Rough figures, taken from calculations and perturbed at random

{"compound": "low quartz (silica)", "system": "tin-nitrogen pair (Sn_Si–N_O)", "method": "approximate DFT-HSE06", "binding energy of the complex (neutral pair from neutral constituents, positive = bound) [eV]": -0.06}
{"compound": "wurtzite AlN", "space_group": "P63mc", "system": "C on N's site next to a vacancy of N", "method": "approximate DFT-HSE06", "binding energy of the complex ((C_N-V_N)[2-] formed from C_N[-] + V_N[-], positive = bound) [eV]": 0.32}
{"compound": "Si (silicon)", "system": "carbon-germanium pair (C_i–Ge_Si)", "method": "approximate DFT-HSE06", "binding energy of the complex ((Ge_Si-C_i)[-] formed from Ge_Si[0] + C_i[-], positive = bound) [eV]": -0.28}
{"compound": "m-hafnium oxide", "system": "indium-barium pair (In_Hf–Ba_Hf)", "method": "approximate DFT-HSE06", "remark": "the host may rearrange around Ba_Hf–In_Hf(0); the host may rearrange around Ba_Hf(+1); a lower state of Ba_Hf(+1) may be missing", "binding energy of the complex ((Ba_Hf-In_Hf)[0] formed from Ba_Hf[+] + In_Hf[-], positive = bound) [eV]": 1.25}